Estimated by a model fitted to DFT

| compound | theory | remark | result |
|---|---|---|---|
| monoclinic Ga2Se3(010) on a rhombohedral ZnSnO3(11-20) substrate | surrogate r2SCAN+rVV10 | - | separation work 0.85 J/m2 |
| hexagonal NbN(10-10) on an anti-ThCr2Si2-type La2BiO2(103) substrate | surrogate r2SCAN+rVV10 | - | separation work 1.24 J/m2 |
| hexagonal CrSb(10-10) on a tetragonal V3B2(100) substrate | surrogate r2SCAN+rVV10 | - | separation work 3.71 J/m2 |
| hexagonal Ti5Si3(0001) on a hexagonal GaS(0001) substrate | surrogate r2SCAN+rVV10 | this method failed a lab check: work of separation | separation work 1 J/m2 |
| tetragonal PbTiO3(100) on a rhombohedral Ba2NF(10-14) substrate | surrogate r2SCAN+rVV10 | - | separation work 3.04 J/m2 |
| rhombohedral Bi4Se3(0001) on a monoclinic SrSiO3(10-1) substrate | surrogate r2SCAN+rVV10 | this method failed a lab check: work of separation | separation work 0.44 J/m2 |
| C49 ZrSi2(001) on a hexagonal YB2(10-11) substrate | surrogate r2SCAN+rVV10 | - | separation work 2.18 J/m2 |
| rhombohedral NaYS2(10-14) on an orthorhombic BiInO3(110) substrate | surrogate r2SCAN+rVV10 | - | separation work 0.8 J/m2 |
| tetragonal TiGa3(001) on a rhombohedral LiPb(11-20) substrate | surrogate r2SCAN+rVV10 | - | separation work 1.53 J/m2 |
| Ca(111) on a Sn-terminated 211 MAX-type Zr2SnC(0001) substrate | surrogate r2SCAN+rVV10 | this method has passed no lab check, and failed one on pairs that react | ideal work of separation (W_sep) 2.4 J/m2 |
| Fd-3m ZnRh2O4(111) on Cmcm CaSO4(100) | surrogate r2SCAN+rVV10 | - | separation work 0.78 J/m2 |
| orthorhombic OsAs2(101) on a cubic GeTe(110) substrate | surrogate r2SCAN+rVV10 | - | separation work 1.3 J/m2 |
| rhombohedral InSe(0001) on a half-Heusler LiZnN(110) substrate | surrogate r2SCAN+rVV10 | - | separation work 0.4 J/m2 |
| hexagonal MnAs(10-10) on a rhombohedral ZnSnF6(01-12) substrate | surrogate r2SCAN+rVV10 | this method failed a lab check: work of separation | separation work 0.58 J/m2 |
| MAX-phase Ti2GaN(0001) on a cubic Nb3Sn(110) substrate | surrogate r2SCAN+rVV10 | - | separation work 4.1 J/m2 |
| trigonal Sb2Te(0001) on a C15 MgCu2(111) substrate | surrogate r2SCAN+rVV10 | - | separation work 1.31 J/m2 |
| B2 ErMg(111) on a cubic CdTe(111)A substrate | surrogate r2SCAN+rVV10 | this method failed a lab check: work of separation | separation work 1.96 J/m2 |
| tetragonal Hf3Te2(001) on a C40 TaGe2(10-11) substrate | surrogate r2SCAN+rVV10 | - | separation work 0.77 J/m2 |
| bcc W(110) on a β-Lu2Si2O7(010) substrate | surrogate r2SCAN+rVV10 | this method failed a lab check: work of separation | separation work 1.33 J/m2 |
| P-6m2 WC(10-10) on F-43m NbRuSb(100) | surrogate r2SCAN+rVV10 | this method failed a lab check: work of separation | separation work 3.34 J/m2 |
| Mg(0001) on a Ti-terminated 211 MAX-type Ti2SnC(0001) substrate | surrogate r2SCAN+rVV10 | this method has passed no lab check, and failed one on pairs that react | ideal work of separation (W_sep) 2.56 J/m2 |
| cubic NiAl(110) on a fluorite-type HgF2(110) substrate | surrogate r2SCAN+rVV10 | this method failed a lab check: work of separation | separation work 2.88 J/m2 |
| cubic V3Sb(110) on a rock-salt KI(110) substrate | surrogate r2SCAN+rVV10 | this method failed a lab check: work of separation | separation work 0.89 J/m2 |
| orthorhombic YGe3(010) on a cubic Ta3Al2C(110) substrate | surrogate r2SCAN+rVV10 | - | separation work 3.01 J/m2 |
| monoclinic ZrTe3(001) on a hexagonal Pr(0001) substrate | surrogate r2SCAN+rVV10 | - | separation work 1.78 J/m2 |
| orthorhombic BaTiO3(100) on a rocksaline MgMoN2(10-12) substrate | surrogate r2SCAN+rVV10 | - | separation work 1.94 J/m2 |
| F-43m GaAs(111)B on P63mc ZnS(0001)A | surrogate r2SCAN+rVV10 | - | separation work 2.07 J/m2 |
| Pnma La2TiO5(001) on R3m BaTiO3(11-20) | surrogate r2SCAN+rVV10 | - | separation work 1.61 J/m2 |
| P42/n Nb3Si(110) on R-3 MgTiO3(10-14) | surrogate r2SCAN+rVV10 | this method failed a lab check: work of separation | separation work 2.19 J/m2 |
| P4/mmm FePt(101) on Cmcm Fe3Al2Si4(001) | surrogate r2SCAN+rVV10 | - | separation work 3.77 J/m2 |
| orthorhombic CaSO4(100) on a tetragonal CuBSe2(101) substrate | surrogate r2SCAN+rVV10 | - | separation work 0.39 J/m2 |
| cubic ZrN(100) on a rhombohedral BaTiF6(10-10) substrate | surrogate r2SCAN+rVV10 | this method failed a lab check: work of separation | separation work 1.21 J/m2 |